To the reader: each result here is what a machine-learned model estimates the named functional would give, not a calculation or measurement. Some random noise has been added.

For the segregation energy per dopant atom of an interstitial Na atom sitting between the AuCu film and the SiGe(110) surface (remark: an idealized interface), estimated r2SCAN yields -1.8 eV.
For N at an interstitial site at the buried interface of amorphous B0.9Hf0.1O1.55-covered Si(001) (remark: an idealized interface; a learned potential made the glass), the segregation energy expected from estimated r2SCAN is -0.9 eV.
Using estimated r2SCAN, we find that the interface segregation energy (referenced to the dopant inside the semiconductor, negative if the best interface site attracts it) for the Te_Si substitutional defect at the interface of Si(001) with an overlayer of ScNiSi (remark: an idealized interface) is about -1.79 eV.
Estimated r2SCAN predicts the interface segregation energy (referenced to the dopant inside the semiconductor, negative if the best interface site attracts it) for substitutional Te on the Si site sitting between the amorphous Al2Mg2O5 film and the Si(001) surface (remark: an idealized interface; a learned potential made the glass) to be about -0.6 eV.
Here the segregation energy per atom (most stable interface position minus a position inside the semiconductor) for an extra Ti atom between lattice sites at the plane of contact between Ca and Si(001) (remark: an idealized interface) is given by estimated r2SCAN as -1.07 eV.
We report the estimated r2SCAN segregation energy (best interface site versus semiconductor bulk, negative values favour pile-up) for a single C atom replacing Si at an interface site in the Nb5Si3/SiGe(001) stack (remark: an idealized interface) as about -1.68 eV.
The predicted dopant segregation energy for Ni at an interstitial site where alpha-FeSi2 (tetragonal) meets Si(001) (remark: an idealized interface), using estimated r2SCAN, is -1.34 eV.
When a single N interstitial placed at the BaGe-on-Si(111) interface (remark: an idealized interface) is treated with estimated r2SCAN, the dopant segregation energy (best interface site relative to the semiconductor interior, negative if the interface is preferred) is -1.72 eV.
The solute segregation energy (energy with the dopant at its preferred interface site less that with it in the semiconductor) for Ga substituting for Ge located at the Ge(111)/TiAl3 (D022) boundary (remark: an idealized interface), according to estimated r2SCAN, is -0.63 eV.
This section concerns the B_i defect located at the Si(111)/W5Si3 (W5Si3 type) boundary (remark: an idealized interface), whose energy of segregation (dopant at the optimal interface site minus dopant in the semiconductor) in estimated r2SCAN is -3.33 eV.
Method: estimated r2SCAN; property: solute segregation energy (energy with the dopant at its preferred interface site less that with it in the semiconductor); structure: Re on SiGe(110) with substitutional Sb on the Si site at the interface (remark: an idealized interface); value: about -1.1 eV.
Result for the Rh/Ge(001) heterointerface hosting an interstitial Cr atom (remark: an idealized interface), estimated r2SCAN level, interface segregation energy (lowest-energy interface site minus semiconductor bulk site): about -3.19 eV.
